Machine-learning estimates, not calculations

| Crystal | Method | Remark | Work of separation [J/m²] |
|---|---|---|---|
| silver aluminum selenide (101) with a CuAu(101) overlayer | ML-estimated r2SCAN+rVV10 | this method failed a lab check: work of separation | 1.23 |
| magnesium fluoride (110) with a bismuth trifluoride (010) overlayer | ML-estimated r2SCAN+rVV10 | - | 0.86 |